Neural-network predictions for possibly hypothetical materials (not calculations).

tetragonal HfPd12Sn3 (P4/mmm) was studied in ML-r2SCAN, where its bulk modulus equals 172 GPa. Within an ML model of the study of a defect (r2SCAN, against HSE06's band edges, with one trapped carrier's self-interaction removed), the point defect N_S in triclinic CaHg7Zn8S16 (P1) (remark: further charges may be stable) is found to have a defect's formation energy in mid-gap, under the growth that favours it of 3.47 eV. triclinic CsTl2Cr3S6O24 (P-1) was studied in ML-r2SCAN+U, with HSE06's ε∞, where its static dielectric constant equals 8.2. Within ML-r2SCAN, hexagonal LaAu3Zn5 (P6_3/mmc) is found to have a resistivity at 300 K of 31.0 μΩ cm. Within ML-r2SCAN on a learned potential's paths, Va_V migration in hexagonal V2CAl (P6_3/mmc) (path: the easiest) is found to have a migration barrier of 3.46 eV. Within ML-r2SCAN, ZrO2 covered by Zr3Ta (remark: a learned potential made the glass; this method failed a lab check) is found to have an effective work function of 3.73 eV. Within ML-r2SCAN, ZrW2 on InGaAs2(001) is found to have an interface energy of 0.17 J/m². Within ML-r2SCANh, cubic Er3Y5O12 (Ia-3d) is found to have a static dielectric constant of 15.4.